Output of a DFT surrogate for materials that may not exist:

formula	space group	case	functional	result
Rb2Ta2N3	P63/mmc	-	ML-DFT-HSE06	predicted VBM–CBM gap 0.0 eV
KGaBr4 (potassium tetrabromogallate)	P21/c	(0 0 1) surface, from the bulk band edges	ML-r2SCAN+rVV10	E_vac − E_VBM 7.3 eV